Calculated results with some random noise added

Calculations on a H_i interstitial in 3C-GaP with approximate HSE06 yield a +1/-1 transition level relative to the CBM (downward) of 1.06 eV.
With approximate HSE06, we obtain for a vacancy of S next to a vacancy of S in bulk 2H-WS2 (remark: v_S–v_S(-2) has its parts in two layers) a -1/-2 level relative to the VBM of 1.95 eV.
With approximate HSE06, we obtain for Al on Ti's site in anatase TiO2 (remark: the host may rearrange around Al_Ti(+1)) a transition level above valence band (+1/0) of 1.1 eV.
With approximate HSE06, we obtain for a complex of substitutional Sc on the Zr sublattice and a Ti_Zr substitution in monoclinic ZrO2 in P21/c a binding energy (positive if they attract) (Sc_Zr(0) + Ti_Zr(0) → Sc_Zr–Ti_Zr(0)) of 0.15 eV.
With approximate HSE06, we obtain for a vacancy of O next to interstitial H in α-Al2O3 in R-3c (remark: the atom fills the vacancy) a thermodynamic +1/-1 level above the valence band of 6.92 eV.
With approximate HSE06, we obtain for a complex of F on the N sublattice and substitutional Ca on the Ga site at nearest-neighbour separation in wurtzite GaN a binding energy of the pair in charge state -1 of 1.44 eV.
With approximate HSE06, we obtain for germanium on the silicon site paired with a silicon interstitial in diamond cubic Si in Fd-3m a binding energy with the Fermi level at the valence band's top of -0.06 eV.
Calculations on Hf_i, q = +4 in SnO2 in P42/mnm (rutile) with approximate r2SCAN yield an activation energy for migration (along [0 0 1]) of 1.27 eV.
Calculations on the H interstitial with charge +1 in HfO2 in P21/c (monoclinic) with approximate HSE06 yield a rate-limiting migration barrier (within the (1 0 0) plane) of 0.9 eV.
With approximate HSE06, we obtain for Ga occupying one Mg site next to N occupying one O site in periclase (MgO) a thermodynamic +2/+1 level above the valence band of 0.41 eV.
Calculations on a nearest-neighbor pair of a missing O atom and As on the Si site in low quartz (SiO2) with approximate HSE06 yield a transition level above valence band (0/-1) of 5.52 eV.
Calculations on a single Ga vacancy as a nearest neighbour of a single N atom replacing O in crystalline InGaZnO4, with Ga and Zn ordered in rows with approximate HSE06 (remark: the host may rearrange around N_O–v_Ga(+4); N_O–v_Ga(+4) may not be converged; N_O(+4) may not be converged; the host may rearrange around v_Ga(0); v_Ga can rearrange into a lower defect) yield a reaction energy gain for N_O(+4) + v_Ga(0) → N_O–v_Ga(+4) of 5.93 eV.
Calculations on a complex of the Cd vacancy and a H_i interstitial in zinc-blende CdTe with approximate HSE06 yield a Fermi-level-dependent binding energy at the valence band's top of 0.65 eV.
Calculations on the Si-on-Ge substitution paired with the V_Ge defect at nearest-neighbour distance in diamond-cubic Ge in Fd-3m with approximate HSE06 yield a neutral binding energy of -0.17 eV.
Calculations on O on As's site next to a vacancy of As in zinc-blende GaAs in F-43m with approximate HSE06 (remark: the host may rearrange around O_As–v_As(0); O_As–v_As can rearrange into a lower defect; v_As can rearrange into a lower defect) yield a binding energy (positive if they attract) (Fermi level at mid-gap) of 0.68 eV.
With approximate HSE06, we obtain for a V_S vacancy beside substitutional P on the S sublattice in 2H-MoS2 in P63/mmc a transition level above valence band (0/-1) of 0.41 eV.